ordered Al4.5In0.5BiN6 (space group C2/c) by ML-r2SCAN (remark: without LO-TO splitting) → ω_max(Γ) 904 cm^-1
PbRb6Se4 (space group P63mc) by ML-r2SCAN+rVV10 (remark: without LO-TO splitting) → ω_max(Γ) 151 cm^-1
SrCo2(P2O7)2 (space group P-1) by ML-r2SCAN+U (remark: without LO-TO splitting) → ω_max(Γ) 1230 cm^-1
Ta3YS6 (space group P63/mcm) by ML-r2SCAN (remark: without LO-TO splitting) → ω_max(Γ) 418 cm^-1
BrO3 (space group P3121) by ML-r2SCAN+rVV10 (remark: without LO-TO splitting) → ω_max(Γ) 966 cm^-1
YTl3F6 (space group P21/c) by ML-r2SCAN (remark: without LO-TO splitting) → ω_max(Γ) 435 cm^-1
AlLaCa2S5 (space group P-1) by ML-r2SCAN+rVV10 (remark: without LO-TO splitting) → ω_max(Γ) 496 cm^-1
ordered Li3TcBr0.5Cl6.5 (space group Pnma) by ML-r2SCAN+rVV10 (remark: without LO-TO splitting) → ω_max(Γ) 404 cm^-1
AuCeKS3 (space group Cmcm) by ML-r2SCAN+rVV10 (remark: without LO-TO splitting) → ω_max(Γ) 321 cm^-1
K4Al4RuRh3 (space group P4/nmm) by ML-r2SCAN (remark: without LO-TO splitting) → ω_max(Γ) 375 cm^-1
CrMg2AsO6 (space group P21/m) by ML-r2SCAN+U (remark: without LO-TO splitting) → ω_max(Γ) 780 cm^-1
IrMo6GaSr4O18 (space group P312) by ML-r2SCAN (remark: without LO-TO splitting) → ω_max(Γ) 712 cm^-1
Zn3PuAs3 (space group R-3) by ML-r2SCAN (remark: without LO-TO splitting) → ω_max(Γ) 213 cm^-1
PaAgSrS4 (space group Imma) by ML-r2SCAN+rVV10 (remark: without LO-TO splitting) → ω_max(Γ) 355 cm^-1
RhAsO4 (space group I41md) by ML-r2SCAN (remark: without LO-TO splitting) → ω_max(Γ) 811 cm^-1
VBiSbO6 (space group P42nm) by ML-r2SCAN+U (remark: without LO-TO splitting) → ω_max(Γ) 731 cm^-1
SbInSe3 (space group R3m) by ML-r2SCAN+rVV10 (remark: without LO-TO splitting) → ω_max(Γ) 206 cm^-1
RuKN4O2 (space group P-1) by ML-r2SCAN (remark: without LO-TO splitting) → ω_max(Γ) 2127 cm^-1
LuIn3O6 (space group R-3) by ML-r2SCAN+U (remark: without LO-TO splitting) → ω_max(Γ) 638 cm^-1
CeB2C2 (space group P4/mbm) by ML-r2SCAN (remark: without LO-TO splitting) → ω_max(Γ) 1401 cm^-1
Ca2Bi (space group I4/mmm) by ML-r2SCAN (remark: without LO-TO splitting) → ω_max(Γ) 219 cm^-1
ZrNi2Ge (space group Fm-3m) by ML-r2SCAN (remark: without LO-TO splitting) → ω_max(Γ) 212 cm^-1
SnCaTe2 (space group Pm) by ML-r2SCAN+rVV10 (remark: without LO-TO splitting) → ω_max(Γ) 172 cm^-1
Al3NiGe2 (space group R-3) by ML-r2SCAN (remark: without LO-TO splitting) → ω_max(Γ) 338 cm^-1